{"compound": "rhombohedral Ba₁₄Ca₂La₁₄AlAg", "space_group": "R3̄m", "method": "ML-GGA-PBEsol", "phonon-limited resistivity at 300 K [μΩ cm]": 174}